Estimates, from a fitted model

For each compound: ML-estimated elastic constant C11 [GPa]; ML-estimated thermal conductivity k [W/(m K)]; ML-estimated elastic modulus [GPa]
Fe0.52Ni0.48: 250 143 200
FeTeO3: 110 1.97 90
Ag0.9Si0.1: 140 71 80
Fe0.76Ni0.24: 160 66 160
La1.6Ce0.4C2.946: 150 2.79 110
Na3Sr3Ga2F15: 80 1.84 58
Zn0.22Ni0.74Pt0.832Pd0.208: 290 71 200
TiNi0.7Co0.3W0.028O3: 310 3.33 210
K2MgBi2S5: 66 0.80 52
Rb2AgBiCl6: 43 0.433 23
Cd0.9Mg0.1Cr2O4: 240 7.2 160
Ba4SbAsO: 75 0.74 53
Ba7H12Cl2: 57 1.94 46
Li3Nb3RuCl2O10: 140 2.05 90
YPdGe3: 160 17.1 110
AuBrCl: 21 0.69 17
Ba3Ti5Co4O17: 230 1.86 160
CaCd2NbAu4: 150 21.0 90
Ba3Pd4F14: 70 2.01 41
GaCrPt6: 310 15.4 240
Sc0.76Ru0.24Ge0.94: 180 7.1 150
SmLuIn: 90 8.7 75
tetragonal LuAsS4 (I4_1/amd): 90 2.86 56
CaMoF8: 48 1.48 41